Approximate values from a learned model for materials that may not exist (not first-principles results)

According to ML-r²SCAN, a monoclinic K5TiWO2F11(112) slab (space group Cm, #8) (from the bulk band edges) has an ionization potential of 7.22 eV. According to ML-HSE06, a monoclinic ZrTeS2(001) slab (space group P2_1/m, #11) (from the bulk band edges) has an ionization potential of 5.35 eV.